About these data: all values are estimated by a machine-learned model of the named method and are neither calculated nor measured. Some random noise has been added.

Estimated relaxed work of separation (cost per unit area of detaching the film, with the impurity on the more favourable face) for an overlayer of La(111) on B-ended aluminium diboride-type ZrB2(0001) with 5.1 atoms of F per square nanometre at the buried interface (remark: this method has passed no lab check, and failed one on pairs that react) (ML-r2SCAN+rVV10): 4.17 J/m2.
The ML-r2SCAN number for the relaxed separation work of Pd(001) on wurtzite-type ZnO(10-10) with H at a coverage of 0.91 ML trapped beneath the film (remark: not checked against measurements) is 1.0 J/m².
We report the ML-HSE06 total complex binding energy (summed formation energies of the neutral constituents minus that of the neutral cluster) for a monovacancy with one S and one Zn substituted in its first shell in silicon as about 4.59 eV.
What does ML-HSE06 give for the incremental interstitial binding energy of a vacancy whose nearest neighbours include one Al in Si after capturing an interstitial Al atom (remark: all defects neutral)? 4.4 eV.
The predicted pair binding strength (energy by which the neutral pair lies below its separate neutral constituents) for a single O interstitial and the Ge-on-Hf substitution side by side in HfZrO4, using ML-HSE06, is about 0.4 eV.
The segregation energy (final minus initial energy as the dopant leaves the semiconductor interior for the best interface site) that ML-r2SCAN assigns to the Pt interstitial at the boundary between Si(110) and a film of RhSi (remark: an idealized interface) is about -1.8 eV.
The ML-r2SCAN data give the interfacial dopant segregation energy for the Al_Si substitutional defect at the interface that Si(001) forms with Zn (remark: an idealized interface) as -1.4 eV.
Method: ML-r2SCAN+rVV10; property: work of separation (relaxed, with the impurity staying on whichever surface gives the lower energy); structure: RuAl(110)/ZrO2(111) (baddeleyite structure) with O impurities at 1.0e15 cm⁻² between film and substrate (remark: this method failed a lab check: a work of adhesion's change between two substrates); value: 1.6 J/m2.
System: substitutional Sb on the W site and a single Ag adatom in adjacent positions in the monolayer WS2 lattice; functional: ML-HSE06; pair stabilization energy (energy saved by combining two neutral defects into a neutral complex): 2.25 eV.
With the ML-HSE06 functional, the total cluster binding energy for a complex of one vacancy and one Se and two B on adjoining lattice sites in Si (Fd-3m) (remark: all defects neutral) works out to 4.1 eV.
